ML-r2SCAN+rVV10 with HSE06 band edges predicts that monoclinic HfTe3(001) deposited on cubic MgSe2(110) (remark: this method failed a lab check) has a φBn of 1.83 eV.
ML-r2SCAN+rVV10 with HSE06 band edges gives tetragonal Hf5Te4(110) deposited on monoclinic SrGa4O7(100) (remark: this method failed a lab check) a φBn of 0.71 eV.
ML-r2SCAN+rVV10 with HSE06 band edges gives TaN(10-11) [P-6m2] deposited on monoclinic Y2SiO5(10-1) (remark: this method failed a lab check) a φBn of 1.57 eV.
ML-r2SCAN+rVV10 with HSE06 band edges gives D022 NbGa3(001) deposited on rock-salt MgO(100), coincidence cell 2 (remark: this method failed a lab check) a φBn of 3.17 eV.
ML-r2SCAN+rVV10 with HSE06 band edges gives I4/mmm Gd2BiO2(001) on Fm-3m K2SnCl6(110) (remark: this method failed a lab check; 4f levels left out) a φBn of -0.23 eV.
ML-r2SCAN+rVV10 with HSE06 band edges gives Fd-3m ScNi2(111) on I-42m Cu2HgGeS4(001) (remark: this method failed a lab check) a φBn of 0.51 eV.
ML-r2SCAN+rVV10 with HSE06 band edges gives fcc Co(100) deposited on cubic ZnS(110) (remark: this method failed a lab check) a φBn of 1.23 eV.
ML-r2SCAN+rVV10 with HSE06 band edges gives orthorhombic CoGe2(110) deposited on monoclinic NdCuS2(001) (remark: this method failed a lab check; 4f levels left out) a φBn of 0.91 eV.
ML-r2SCAN+rVV10 with HSE06 band edges gives C15 LuIr2(111) deposited on orthorhombic Ag3PS4(100) (remark: this method failed a lab check) a φBn of 0.92 eV.
ML-r2SCAN+rVV10 with HSE06 band edges gives tetragonal TiAl3(001) deposited on cubic Y2O3(110) (remark: this method failed a lab check) a φBn of 1.31 eV.
ML-r2SCAN+rVV10 with HSE06 band edges predicts that cubic Co2MnSi(211) deposited on cubic BaF2(111) (remark: this method failed a lab check) has a φBn of 2.45 eV.
ML-r2SCAN+rVV10 with HSE06 band edges predicts that L10 NbIr(100) deposited on trigonal MgI2(0001) (remark: this method failed a lab check) has a φBn of 0.66 eV.